Surrogate-model predictions

[ML-r2SCAN] HfO2 (space group P21/c), Pd(i) [0], monoclinic: migration barrier = 2.34 eV
[ML-HSE06] alpha-Al2O3 (space group R-3c), Ca replacing an Al atom paired with an extra, interstitial Na atom (remark: shallow levels aren't counted): transition level above valence band (0/-2) = 7.91 eV
[ML-estimated HSE06] HfZrO4 (space group Pc), nearest-neighbor pair of a Sc_Hf substitution and P at an O site, an ordered alloy: stabilization energy of the pair in P_O(+5) + Sc_Hf(-1) → P_O–Sc_Hf(+4) = 1.58 eV
[ML-HSE06] crystalline InGaZnO4, with Ga and Zn ordered in rows, complex of the B_Ga substitutional defect and Nb at a site normally held by In at nearest-neighbour separation: binding energy evaluated at the conduction band's bottom = 0.17 eV